Machine-learning estimates, not calculations

Compound, Theory, Remark, Ideal work of separation [J m⁻²]
Y₅Ge₃(0001) (P6₃/mcm)/Ti₆O(0001) (P3̄1c) stack, ML-predicted r2SCAN+rVV10, -, 2.92
Pt₃Ge(211) (I4/mcm)/ScSi(010) (Cmcm) stack, ML-predicted r2SCAN+rVV10, -, 3.67
P4/mmm CoPt(100) on Pnma CaTiO3(001), ML-predicted r2SCAN+rVV10, this method failed a lab check: work of separation, 1.65
SrNb₄O₆(001) (P4/mmm)/CaAg(111) (Cmcm) stack, ML-predicted r2SCAN+rVV10, -, 1.91
Li₂PdO₂(001) (Immm)/SrTiN₂(001) (P4/nmm) stack, ML-predicted r2SCAN+rVV10, -, 1.5
Rh(001)/M′-fergusonite-structured YTaO₄(010), ML-predicted r2SCAN+rVV10, this method failed a lab check: a work of adhesion's change between two substrates, 1.15
I-4 Zr3Te(100) on P63/mmc Tb(10-10), ML-predicted r2SCAN+rVV10, -, 2.46
Cmcm ZrTe5(010) on Fm-3m Co2FeAl(111), ML-predicted r2SCAN+rVV10, -, 1.8
Fd-3m YIr2(111) on Pm-3m PrB6(111), ML-predicted r2SCAN+rVV10, -, 2.94
I4/mmm MoSi2(101) on C2/m Zn2V2O7(021), ML-predicted r2SCAN+rVV10, this method failed a lab check: work of separation, 1.43
Cd(0001) (P6₃/mmc)/RbSmSe₂(101̄4) (R3̄m) stack, ML-predicted r2SCAN+rVV10, this method failed a lab check: work of separation, 0.5
P4132 Mo3Al2C(100) on Ccce AuSn4(010), ML-predicted r2SCAN+rVV10, -, 2.34
Cu₂MgSiS₄(010) (Pmn2₁)/CaO(100) (Fm3̄m) stack, ML-predicted r2SCAN+rVV10, -, 0.41
HfC(100) (Fm3̄m)/TiSi₂(111) (Fddd) stack, ML-predicted r2SCAN+rVV10, -, 2.4
WC(112̄0) (P6̄m2)/Na(110) (Im3̄m) stack, ML-predicted r2SCAN+rVV10, -, 1.56
PbS(110) (Fm3̄m)/NaI(100) (Fm3̄m) stack, ML-predicted r2SCAN+rVV10, -, 0.27
YGa₂(112̄0) (P6/mmm)/Bi₂Ru₂O₇(111) (Fd3̄m) stack, ML-predicted r2SCAN+rVV10, -, 2.78
Ra(110) (Im3̄m)/AlGaN₂(100) (Pmc2₁) [wurtzite (11-20)] stack, ML-predicted r2SCAN+rVV10, this method failed a lab check: work of separation, 1.34
P42/mnm RuO2(101) on Pm-3m CoGa(110), ML-predicted r2SCAN+rVV10, -, 2
Im-3m Mo(111) on R-3 Pd20Te7(11-20), ML-predicted r2SCAN+rVV10, -, 3.84
Ga(010)/B-terminated aluminium diboride-structured ScB₂(0001), ML-predicted r2SCAN+rVV10, "this method has passed no lab check, and failed one on pairs that react", 3.13
TiRe(100) (Pm3̄m)/Sr₂Ge(100) (Pnma) stack, ML-predicted r2SCAN+rVV10, this method failed a lab check: work of separation, 2.07
YB₄(001) (P4/mbm)/SrCaSn(100) (Pnma) stack, ML-predicted r2SCAN+rVV10, this method failed a lab check: work of separation, 2.57
Ag₃PS₄(010) (Pmn2₁)/Bi₂Te₂Se(0001) (R3̄m) stack, ML-predicted r2SCAN+rVV10, -, 0.28
Fe(110)/ZrO2-terminated cubic perovskite-structured BaZrO₃(001), ML-predicted r2SCAN+rVV10, this method failed a lab check: a work of adhesion's change between two substrates, 1.64
AcH₂(111) (Fm3̄m)/BiPO₄(0001) (P3₁21) stack, ML-predicted r2SCAN+rVV10, this method failed a lab check: work of separation, 1.81
Tl(101̄0) (P6₃/mmc)/ZrGe(010) (Pnma) stack, ML-predicted r2SCAN+rVV10, -, 1.37
Ti₅Al₂C₃(0001) (R3̄m)/V₂O₅(001) (P2₁/m) stack, ML-predicted r2SCAN+rVV10, this method failed a lab check: work of separation, 4.98
BaAg₂(011) (Imma)/TiSi₂(010) (Cmcm) stack, ML-predicted r2SCAN+rVV10, -, 1.55
Pnma ThS2(100) on P-4m2 InGaAs2(100) [zincblende (110)], ML-predicted r2SCAN+rVV10, -, 0.49
Cu₂GeTe₃(121) (Imm2)/PtGe(011) (Pnma) stack, ML-predicted r2SCAN+rVV10, -, 0.96
Li(110) (Im3̄m)/SnSb₂Te₄(0001) (R3̄m) stack, ML-predicted r2SCAN+rVV10, this method failed a lab check: work of separation, 1.71